Surrogate-model predictions

According to ML-estimated r²SCAN, S_i diffusion in ordered crystalline InGaZnO4 (charge state -2) has a migration barrier of 1.15 eV.
According to ML-HSE06, Pd_i diffusion in rhombohedral LiTaO3 (charge state 0) has a migration barrier of 0.69 eV.
According to ML-estimated r²SCAN, Ti_i diffusion in cuprite Cu2O (charge state +1) has a migration barrier of 0.63 eV.
At the ML-r²SCAN level, diffusion of O-site C via O vacancies in monoclinic ZrO2 (charge state -2) shows a migration barrier of 2.93 eV.
According to ML-predicted r²SCAN, diffusion of Ni-site Cd via Ni vacancies in fluorite-type NiSi2 has a migration barrier of 3.57 eV.
According to estimated r²SCAN, Ti migration by the interstitial mechanism in WSe2 (space group P63/mmc) (bulk 2H, charge +1) has a migration barrier of 1.65 eV.
According to ML-r²SCAN, I migration by the interstitial mechanism in ZnTe (space group F-43m) (zinc-blende, charge -1) has a migration barrier of 0.97 eV.
According to ML-predicted r²SCAN, B migration by the interstitial mechanism in GeO2 (space group P3121) (α-quartz, charge -1) has a migration barrier of 2.08 eV.
At the ML-estimated r²SCAN level, As_i diffusion in diamond-cubic C (charge state +3) shows a migration barrier of 3.68 eV.
At the ML-estimated r²SCAN level, diffusion of Ru-site N via Ru vacancies in hcp Ru shows a migration barrier of 1.67 eV.
According to ML-predicted r²SCAN, Co_i diffusion in bixbyite Sc2O3 (charge state 0) has a migration barrier of 0.86 eV.
According to ML-r²SCAN, K_i diffusion in zincblende BN (charge state +1) has a migration barrier of 1.68 eV.
According to ML-estimated HSE06, diffusion of Ga-site W via Ga vacancies in β-Ga2O3 (charge state 0) has a migration barrier of 3.05 eV.
According to estimated HSE06, Cr_i diffusion in rutile SnO2 (charge state +6) has a migration barrier of 1.12 eV.
According to ML-predicted HSE06, H migration by the interstitial mechanism in TiO2 (space group P42/mnm) (rutile, charge -1) has a migration barrier of 0.7 eV.
According to ML-estimated r²SCAN, diffusion of C-site Lu via C vacancies in 3C-SiC (charge state +3) has a migration barrier of 6.02 eV.
At the ML-estimated HSE06 level, Ga_i diffusion in bixbyite In2O3 (charge state +3) shows a migration barrier of 1.07 eV.
According to estimated r²SCAN, Sc migration by the vacancy mechanism in Ni (space group Fm-3m) (fcc, on Ni's site, paired with a vacancy of Ni) has a migration barrier of 1.42 eV.
According to ML-estimated HSE06, Ge migration by the interstitial mechanism in InP (space group F-43m) (zinc-blende, charge 0) has a migration barrier of 0.93 eV.
At the ML-predicted r²SCAN level, Sb_i diffusion in zincblende ZnSe (charge state +1) shows a migration barrier of 0.66 eV.
At the ML-HSE06 level, Pd migration by the interstitial mechanism in YOF (space group R-3m) (rhombohedral, charge +1) shows a migration barrier of 1.64 eV.
At the estimated r²SCAN level, Ga_i diffusion in diamond-cubic Si (charge state -1) shows a migration barrier of 0.83 eV.
According to surrogate r²SCAN, P_i diffusion in diamond-cubic Ge (charge state -1) has a migration barrier of 0.64 eV.
At the surrogate r²SCAN level, P_i diffusion in zincblende AlAs (charge state +3) shows a migration barrier of 1.33 eV.